Within ML-r2SCAN+rVV10 with HSE06 band edges, Au(001) on top of BaO-ended cubic perovskite-structured BaTiO3(001) is found to have a Schottky barrier to the conduction band of 2.46 eV. GaY6Te3Se2 (C2/m) was studied in ML-r2SCAN+rVV10, where its predicted band gap E_g equals 0.00 eV. Within ML-DFT-HSE06, Al8Li40NaK7Sb24 (Cmc21) is found to have a predicted band gap E_g of 1.34 eV. GaCuF4 (P21/c) was studied in ML-r2SCAN, quasi-harmonic to first order, where its direction-averaged linear expansion coefficient α_L(300 K) computed with the r2SCAN functional equals 18.9 ×10⁻⁶ K⁻¹. A neutral Cu vacancy defect in HfCu2Te3 (C2/m) (Cu-rich regime) was studied in ML-DFT-r2SCAN, where its E_form equals -0.05 eV. Within ML-r2SCAN+rVV10 with HSE06 band edges, P-6m2 MoC(10-10) on P21/c As2S3(010) (remark: this method failed a lab check) is found to have a Schottky barrier to the conduction band of 1.49 eV. Within ML-r2SCAN with HSE06 band edges, Ir replacing Zn in PbZnRb2S4 (I-4) (remark: further charges may be stable) is found to have a (0/-1) defect level above the top of the valence band of 1.82 eV. Within ML-r2SCAN+rVV10, bilayer GeLa (remark: this method failed a lab check) is found to have an interfacial work of separation of 0.343 J/m2. Within ML-DFT-r2SCAN, amorphous Sb6Se87S7 (remark: a learned potential made the glass) is found to have an ε(0) of 9.5. cubic perovskite Rh3ScB was studied in ML-DFT-r2SCAN, where its mean linear CTE at 300 K equals 8.1 ×10⁻⁶ K⁻¹. Ta6Zr3Hf3As8N4 (P-6m2) was studied in ML-DFT-PBEsol, where its electron-phonon resistivity at 300 K equals 53 μΩ-cm. a Ga13Pd2Li3(20-21) slab (P-6m2) was studied in ML-DFT-r2SCAN, where its surface formation energy equals 0.70 J/m2. C9H12ClN3O3Zn (P-1) was studied in ML-DFT-r2SCAN, where its static dielectric constant equals 4.25. WFeV15Ta3 (P4/mmm) was studied in ML-DFT-r2SCAN, where its E_form equals -0.01 eV atom⁻¹. Fm-3m KF(100) on Immm Li2PdO2(011) was studied in ML-r2SCAN+rVV10 (remark: this method failed a lab check), where its separation work equals 0.65 J/m2. Within ML-DFT-r2SCAN, the (111) surface of Li2PtO3 (C2/m) is found to have a surface formation energy of 1.38 J/m2.